Predictions of a model fitted to DFT.

When monoclinic Mg3MnO5 (Cm) is calculated with ML-r2SCAN+U, the largest atomic moment is 2.6 μB.
When Cs11BaYZr5As12 (I4/mcm) is calculated with ML-r²SCAN, the hole mass (in the ab plane) is 1.7 m_e.
When a neutral Ni vacancy in NbNi3 (Pm-3m) (Ni-rich) is calculated with ML-r²SCAN, the change of net moment is 0.0 μB.
When orthorhombic ZnDyCuS3 (Pnma) is calculated with ML-r²SCAN, the universal anisotropy index is 0.4.